Surrogate-model predictions

{"compound": "hafnon (hafnium orthosilicate)", "system": "Se_{O}-Ta_{Si}", "method": "surrogate HSE", "pair binding energy (positive if bound) for n-type limit, EF = Ec [eV]": 0.67}
{"compound": "carbon (C)", "space_group": "No. 227", "system": "Pt_{C}-Si_{C}", "method": "surrogate HSE", "remark": "shallow levels aren't counted", "ε(+/2+) − Ev [eV]": 0.5}
{"compound": "cubic indium sesquioxide", "system": "C_{O}-N_{i}", "method": "surrogate HSE", "pair binding energy (positive if bound) for C_{O} (q = +4) + N_{i} (q = +1) -> (C_{O}–N_{i}) (q = +5) [eV]": 2.17}
{"compound": "corundum (aluminium oxide)", "system": "Li_{Al}-Nb_{Al}", "method": "ML-predicted HSE", "pair binding energy (positive if bound) for Li_{Al} (q = -2) + Nb_{Al} (q = -1) -> (Li_{Al}–Nb_{Al}) (q = -3) [eV]": -0.63}
{"compound": "hexagonal lanthanum(III) oxide", "space_group": "No. 164", "system": "C_{O}-F_{i}", "method": "surrogate HSE", "pair binding energy (positive if bound) for C_{O} (q = +6) + F_{i} (q = -1) -> (C_{O}–F_{i}) (q = +5) [eV]": 1.5}
{"compound": "rhombohedral yttrium oxyfluoride", "system": "Na diffusing interstitially, q = +1", "method": "ML-estimated r²SCAN", "migration barrier [eV]": 1.4}
{"compound": "zinc blende gallium(III) arsenide", "system": "Ca_{Ga}-N_{i}", "method": "ML-HSE", "remark": "shallow levels aren't counted", "ε(2-/-) − Ev [eV]": 1.13}
{"compound": "InGaZnO4", "space_group": "P2/m", "system": "Ba on Zn's site next to Sc on In's site, an ordered alloy", "method": "estimated HSE", "remark": "shallow levels aren't counted", "ε(0/+) − Ev [eV]": 0.53}